Q: What does ML-DFT (r2SCAN) give for NbCoSi3 (space group I4mm)?
A: The magnetization M is 0.000 μB/atom.

Task: estimate the ML-DFT (r2SCAN) result for Ta6CoAl2 (space group P-62m).
Answer: spin polarisation of the current 11 %

Q: What does ML-DFT (r2SCAN) give for Co9In2Al (space group Pmmm)?
A: The degree of spin polarisation at the Fermi energy is -54 %.

Task: estimate the ML-DFT (r2SCAN) result for BaNiRhSi2 (space group I-4m2).
Answer: solar absorptance of an opaque sample 46.1 %

Q: What does ML-r2SCAN+SOC give for LiCuO2 (space group C2/m)?
A: The k-linear conduction-band spin-splitting coefficient is 0.0000 eV Å.

Q: What does ML-r2SCAN+rVV10 give for MoTe2(0001) [P6_3/mmc]/BaTe(100) [Fm-3m]?
A: The shortest interfacial contact distance is 3.77 angstrom.

Q: What does ML-DFT (r2SCAN) give for HfZnCo2Ge3 (space group Fm-3m)?
A: The Fermi-surface rms average of vF is 3.80 ×10⁵ m/s.

Q: What does ML-DFT (r2SCAN) give for a neutral Mg vacancy defect in Sr4MgO5 (space group I4/m) (Mg-rich limit)?
A: The formation energy without structural relaxation is 8.9 eV.

Q: What does ML-r2SCAN+rVV10 give for La6SiAs2Te3 (space group C2/m)?
A: The second-order elastic constant C44 is 58.0 GPa.

Q: What does ML-r2SCAN+rVV10 give for Sc5RuBi2 (space group Pnma)?
A: The characteristic Debye temperature Θ is 279 K.

Task: estimate the ML-DFT (r2SCAN) result for La3Mg3NiPd4 (space group P6_3/mmc).
Answer: absorptive part of the interband relative permittivity at 5 eV 5.59

Task: estimate the ML-DFT (r2SCAN) result for SrRhIr2Sn4 (space group R-3m).
Answer: position of the reflectivity dip 442 nm